Surrogate-model predictions

| Crystal | Space group | Case | Functional | Result |
|---|---|---|---|---|
| 4H-silicon carbide | - | (W<sub>C</sub> + Vac<sub>Si</sub>) complex | ML-predicted DFT-HSE06 | E<sub>bind</sub> (neutral defects, positive means attraction) 6.51 eV |
| h-BN | P63/mmc | B on N's site next to Ba on B's site | estimated DFT-HSE06 | E<sub>bind</sub> (B<sub>N</sub>[+] + Ba<sub>B</sub>[+] → (B<sub>N</sub>-Ba<sub>B</sub>)[2+], positive means attraction) 3.61 eV |
| low quartz (silica) | - | (Vac<sub>O</sub> + Li<sub>i</sub>) complex | ML-predicted DFT-HSE06 | E<sub>bind</sub> (neutral defects, positive means attraction) 1.42 eV |
| beta-silicon nitride | - | (Hf<sub>Si</sub> + Te<sub>N</sub>) complex | ML-predicted DFT-HSE06 | E<sub>bind</sub> (neutral defects, positive means attraction) 1.58 eV |
| monoclinic hafnium oxide | P2<sub>1</sub>/c | (Sc<sub>Hf</sub> + N<sub>i</sub>) complex | ML-predicted DFT-HSE06 | E<sub>bind</sub> (Sc<sub>Hf</sub>[−] + N<sub>i</sub>[3+] → (Sc<sub>Hf</sub>-N<sub>i</sub>)[2+], positive means attraction) 1.4 eV |
| wurtzite GaN | P63mc | interstitial Be next to interstitial H | ML-DFT-HSE06 | E<sub>bind</sub> (Be<sub>i</sub>[2+] + H<sub>i</sub>[−] → (Be<sub>i</sub>-H<sub>i</sub>)[+], positive means attraction) 2.06 eV |
| zinc-blende gallium phosphide | - | (W<sub>Ga</sub> + H<sub>i</sub>) complex | ML-predicted DFT-HSE06 | E<sub>bind</sub> (Fermi energy at the valence band edge, positive means attraction) -0.54 eV |
| cubic calcium fluoride | - | (Y<sub>Ca</sub> + Be<sub>i</sub>) complex | surrogate DFT-HSE06 | E<sub>bind</sub> (neutral defects, positive means attraction) 0.44 eV |
| sinoite (disilicon dinitride oxide) | - | (Ge<sub>Si</sub> + P<sub>Si</sub>) complex | ML-estimated DFT-HSE06 | E<sub>bind</sub> (Ge<sub>Si</sub>[0] + P<sub>Si</sub>[−] → (Ge<sub>Si</sub>-P<sub>Si</sub>)[−], positive means attraction) 0.8 eV |
| wurtzite AlN | P63mc | C on Al's site next to Ca on Al's site | estimated DFT-HSE06 | E<sub>bind</sub> (C<sub>Al</sub>[0] + Ca<sub>Al</sub>[−] → (C<sub>Al</sub>-Ca<sub>Al</sub>)[−], positive means attraction) 0.86 eV |
| ordered Hf<sub>0.5</sub>Zr<sub>0.5</sub>O<sub>2</sub> | Pc | (N<sub>i</sub> + O<sub>i</sub>) complex, ordered alloy phase | estimated DFT-HSE06 | E<sub>bind</sub> (N<sub>i</sub>[+] + O<sub>i</sub>[0] → (N<sub>i</sub>-O<sub>i</sub>)[+], positive means attraction) 0.98 eV |
| zirconium silicate | I4<sub>1</sub>/amd | (Sc<sub>Zr</sub> + Ni<sub>i</sub>) complex | surrogate DFT-HSE06 | E<sub>bind</sub> (Sc<sub>Zr</sub>[−] + Ni<sub>i</sub>[+] → (Sc<sub>Zr</sub>-Ni<sub>i</sub>)[0], positive means attraction) 0.68 eV |
| C | Fd-3m | Ge on C's site next to a vacancy of C | ML-DFT-HSE06 | E<sub>bind</sub> (Ge<sub>C</sub>[0] + Vac<sub>C</sub>[0] → (Ge<sub>C</sub>-Vac<sub>C</sub>)[0], positive means attraction) 6.32 eV |
| 2H-tungsten diselenide | - | (B<sub>W</sub> + Be<sub>i</sub>) complex | ML-predicted DFT-HSE06 | E<sub>bind</sub> (Fermi energy at the conduction band edge, positive means attraction) 2.2 eV |
| rhombohedral lanthanum aluminate | R-3c | (P<sub>O</sub> + Na<sub>i</sub>) complex | ML-DFT-HSE06 | E<sub>bind</sub> (P<sub>O</sub>[5+] + Na<sub>i</sub>[+] → (P<sub>O</sub>-Na<sub>i</sub>)[6+], positive means attraction) -0.36 eV |
| monoclinic zirconia | - | (Ta<sub>Zr</sub> + Ta<sub>Zr</sub>) complex | estimated DFT-HSE06 | E<sub>bind</sub> (Ta<sub>Zr</sub>[0] + Ta<sub>Zr</sub>[0] + e⁻ → (Ta<sub>Zr</sub>-Ta<sub>Zr</sub>)[−], positive means attraction) 0.18 eV |
| IGZO | P2/m | (Ba<sub>Ga</sub> + Vac<sub>O</sub>) complex, ordered alloy phase | surrogate DFT-HSE06 | E<sub>bind</sub> (Ba<sub>Ga</sub>[0] + Vac<sub>O</sub>[2+] → (Ba<sub>Ga</sub>-Vac<sub>O</sub>)[2+], positive means attraction) 1.19 eV |
| beta-Ga2O3 | C2/m | I on O's site next to interstitial Cl | ML-estimated DFT-HSE06 | E<sub>bind</sub> (I<sub>O</sub>[+] + Cl<sub>i</sub>[+] → (I<sub>O</sub>-Cl<sub>i</sub>)[2+], positive means attraction) -0.18 eV |
| θ-alumina | - | (Ge<sub>Al</sub> + Cu<sub>i</sub>) complex | ML-estimated DFT-HSE06 | E<sub>bind</sub> (Ge<sub>Al</sub>[+] + Cu<sub>i</sub>[+] → (Ge<sub>Al</sub>-Cu<sub>i</sub>)[2+], positive means attraction) -0.47 eV |
| diamond cubic Si | Fd-3m | Ga on Si's site next to interstitial N | ML-DFT-HSE06 | E<sub>bind</sub> (neutral defects, positive means attraction) 1.43 eV |
| 2H-molybdenum disulfide | P6<sub>3</sub>/mmc | (Al<sub>Mo</sub> + F<sub>i</sub>) complex | ML-predicted DFT-HSE06 | E<sub>bind</sub> (Al<sub>Mo</sub>[−] + F<sub>i</sub>[−] → (Al<sub>Mo</sub>-F<sub>i</sub>)[2−], positive means attraction) 0.01 eV |
| wurtzite ZnO | P63mc | Si on Zn's site next to interstitial Ni | ML-DFT-HSE06 | E<sub>bind</sub> (Fermi energy at mid-gap, positive means attraction) -1.09 eV |
| diamond-cubic germanium | - | (Cl<sub>Ge</sub> + O<sub>i</sub>) complex | surrogate DFT-HSE06 | E<sub>bind</sub> (Fermi energy at the conduction band edge, positive means attraction) 0.77 eV |
| bixbyite In2O3 | Ia-3 | C on O's site next to S on O's site | ML-DFT-HSE06 | E<sub>bind</sub> (neutral defects, positive means attraction) 0.86 eV |